Formula	Symmetry	System	Method	Result
Ba2Au2SiP	No. 187	-	ML-r²SCAN	density of states at the Fermi level 0.36 per eV per atom
LaPt3Cu2	Cmmm	-	ML-r²SCAN	interband part of Im ε(ω) at a photon energy of 1 eV 35
Sr2YAlS5	Cmc21	at 300 K	ML-r²SCAN+rVV10	thermal diffusivity due to phonons 1.6 mm²/s
Ga2Ag3Hg6BSe12	No. 147	-	ML-r²SCAN	lattice vibrational free energy at 100 K 14 meV atom⁻¹